Surrogate-model predictions for materials that may not exist (not first-principles results)

[ML-HSE06] As2CsK3 (Pnma), substitutional Ba impurity at the K site (remark: further charges may be stable): transition level above valence band (+1/0) = 1.16 eV
[ML-r2SCAN with HSE06 band edges] GaLuSe5Sr2 (Cmc2_1), substitutional Li impurity at the Sr site (remark: further charges may be stable): transition level above valence band (+1/0) = 0.18 eV
[ML-HSE06] Al2PSb (P-4m2), Sb self-interstitial (remark: further charges may be stable): transition level above valence band (+1/0) = 0.73 eV
[ML-HSE06] GeO4Pd (C2/m), substitutional As impurity at the Ge site (remark: further charges may be stable): transition level above valence band (+1/0) = 2.22 eV
[ML-r2SCAN with HSE06 band edges] Bi14O36Se5 (C2), substitutional N impurity at the O site (remark: further charges may be stable): transition level above valence band (+1/0) = 0.95 eV
[ML-r2SCAN with HSE06 band edges] PdS (palladium monosulfide) (P4_2/m), substitutional F impurity at the S site (remark: further charges may be stable): transition level above valence band (+1/0) = 0.80 eV
[ML-HSE06] KLi4AlO4 (P21/c), O vacancy (remark: further charges may be stable): transition level above valence band (+1/0) = 3.35 eV
[ML-r2SCAN with HSE06 band edges] O6Se2Ti (P2_1/c), interstitial H atom (remark: further charges may be stable): transition level above valence band (+1/0) = 3.37 eV
[ML-HSE06] BeZnSi2P4 (I-4), Al on Zn's site (remark: further charges may be stable): transition level above valence band (+1/0) = 1.94 eV
[ML-HSE06] La2Se3 (dilanthanum triselenide) (Fddd), substitutional Sb impurity at the Se site (remark: further charges may be stable): transition level above valence band (+1/0) = 0.85 eV
[ML-HSE06] MgZnSn2As4 (I-4), interstitial H (remark: further charges may be stable): transition level above valence band (+1/0) = 0.95 eV
[ML-r2SCAN with HSE06 band edges] tetragonal double perovskite GaO6SbSr2, substitutional Si impurity at the Ga site (remark: further charges may be stable): transition level above valence band (+1/0) = 3.24 eV
[ML-HSE06] ZnGeAs2 (I-42d), Ge vacancy (remark: further charges may be stable): transition level above valence band (+1/0) = 0.12 eV
[ML-HSE06] enargite-type copper(I) tetrathiophosphate, substitutional Zn impurity at the Cu site (remark: further charges may be stable): transition level above valence band (+1/0) = 1.85 eV
[ML-r2SCAN with HSE06 band edges] SrAl2O4 (strontium monoaluminate) (P2_1/m), O self-interstitial (remark: further charges may be stable): transition level above valence band (+1/0) = 0.80 eV
[ML-HSE06] Sc2S3 (discandium trisulfide) (Fddd), substitutional Hf impurity at the Sc site (remark: further charges may be stable): transition level above valence band (+1/0) = 1.97 eV
[ML-HSE06] Be7MgTe8 (C2), substitutional Al impurity at the Be site (remark: further charges may be stable): transition level above valence band (+1/0) = 2.44 eV
[ML-r2SCAN with HSE06 band edges] Al4O8Sn (C2/m), O self-interstitial (remark: further charges may be stable): transition level above valence band (+1/0) = 1.37 eV
[ML-HSE06] SrZn2Si2O7 (Cmcm), Cl on O's site (remark: further charges may be stable): transition level above valence band (+1/0) = 4.64 eV
[ML-HSE06] Ag2CdS3SeSn (Cm), interstitial H atom (remark: further charges may be stable): transition level above valence band (+1/0) = 1.11 eV
[ML-r2SCAN with HSE06 band edges] Ag2HgSiS4 (I-42m), Al on Si's site (remark: further charges may be stable): transition level above valence band (+1/0) = 0.08 eV
[ML-r2SCAN+rVV10 with HSE06 band edges] CuTe2Y (P3m1), substitutional Zr impurity at the Y site (remark: further charges may be stable): transition level above valence band (+1/0) = 0.67 eV
[ML-r2SCAN with HSE06 band edges] Cu2O4W (P-1), substitutional Ca impurity at the O site (remark: further charges may be stable): transition level above valence band (+1/0) = 1.31 eV
[ML-HSE06] Sn(IO3)4 (stannic iodate) (P-1), substitutional Sb impurity at the Sn site (remark: further charges may be stable): transition level above valence band (+1/0) = 3.04 eV